Surrogate-model predictions

surrogate r²SCAN+rVV10 predicts that Cmcm TiSi2(010) on Pnnm CrB4(100) has a W_sep of 4.47 J/m².
surrogate r²SCAN+rVV10 predicts that I4/mmm K2HgO2(110) on R-3m CsICl2(10-11) has a W_sep of 0.3 J/m².
surrogate r²SCAN+rVV10 predicts that cubic RhSi(111) grown on tetragonal Nb4O5(201) has a W_sep of 2.41 J/m².
surrogate r²SCAN+rVV10 predicts that D0a Cu3Al(100) grown on CsCl-type YAg(111) has a W_sep of 2.58 J/m².
surrogate r²SCAN+rVV10 predicts that Im-3m Ta(110) on P63/mmc Hf(0001) has a W_sep of 4.33 J/m².
surrogate r²SCAN+rVV10 gives monoclinic Ni3Sn4(001) grown on rhombohedral AgScO2(01-12) (remark: this method failed a lab check: work of separation) a W_sep of 1 J/m².
surrogate r²SCAN+rVV10 predicts that rhombohedral Bi2GeTe4(0001) grown on cubic AlP(110) has a W_sep of 0.31 J/m².
surrogate r²SCAN+rVV10 predicts that P63mc GaN(10-10) on P-31m BaSb2O6(10-11) has a W_sep of 1.96 J/m².